Estimated by a model fitted to DFT

compound & symmetry & case & method & remark & result \\
\hline
alpha-BeO & - & first-neighbour pair formed by Ti on the Be sublattice and the Co_i defect & surrogate HSE06 & - & binding energy of the -2 complex 1.81 eV \\
sinoite (Si2N2O) & - & Hf on the Si site paired with a F interstitial & ML-estimated HSE06 & shallow levels aren't counted & transition level above valence band (-1/-3) 6.13 eV \\
h-BN & - & complex of Sn substituting for B and Ta on the B site & surrogate HSE06 & - & binding energy evaluated at the conduction band's bottom 0.53 eV \\
La2O3 & - & Cd_La-V_La pair carrying total charge -3, hexagonal & ML-predicted r2SCAN & - & long-range migration barrier 1.64 eV \\
beta-Si3N4 & P63/m & substitutional Be on the Si sublattice next to substitutional Ca on the Si sublattice & estimated HSE06 & shallow levels aren't counted & -2/-3 level, VBM-referenced 2.49 eV \\
baddeleyite (ZrO2) & - & first-neighbour pair formed by the C_i defect and In occupying one Zr site & ML-HSE06 & - & energy gain upon In_Zr(-1) + C_i(+1) → In_Zr–C_i(0) 0.58 eV \\
monoclinic HfO2 & - & complex of one Sr atom in place of a host Hf atom and an interstitial Fe atom at nearest-neighbour separation & ML-HSE06 & shallow levels aren't counted & distance of the -1/-2 level below the conduction band 1.54 eV \\
zinc-blende ZnS & - & Zr on the Zn site next to a Mn_i interstitial & ML-HSE06 & shallow levels aren't counted & position of the +3/+2 level above the VBM 1.52 eV \\
α-GaN & - & interstitial Ga with Na occupying one Ga site as its nearest neighbour & ML-estimated HSE06 & - & binding energy, neutral complex from neutral partners 7.15 eV \\
4H-silicon carbide & - & vanadium interstitial defect neighboring P incorporated on the C sublattice & ML-predicted HSE06 & - & E_bind for P_C• + vanadiumᵢ• ⇌ (P_C–vanadiumᵢ)•• (positive if bound) -0.17 eV \\
crystalline InGaZnO4, with Ga and Zn ordered in rows & - & substitutional As on the In site directly beside Sc on the Ga sublattice & ML-estimated HSE06 & - & stabilization energy of the pair in As_In(0) + Sc_Ga(0) → As_In–Sc_Ga(0) 0.18 eV \\
wurtzite ZnO & - & Al on Zn's site next to Si on O's site & ML-predicted HSE06 & - & neutral complex dissociation energy -0.08 eV \\
bixbyite Y2O3 & - & complex of a Cl_O substitution and Ti at an Y site & ML-predicted HSE06 & shallow levels aren't counted & E(-1/-2) − E_VBM 5.56 eV \\
ZnTe & F-43m & Si_Zn-V_Zn pair [0], zinc-blende & ML-predicted r2SCAN & - & migration barrier 1.79 eV \\
zinc-blende GaAs & - & complex of selenium at an arsenic site and a cobalt atom at an interstitial site & ML-predicted HSE06 & - & binding energy for Se_As(+1) + Co_i(+1) → Se_As–Co_i(+2) -0.38 eV \\
zinc-blende InP & - & +2 state of Te_P–V_P pair & ML-r2SCAN & - & migration barrier 2.54 eV \\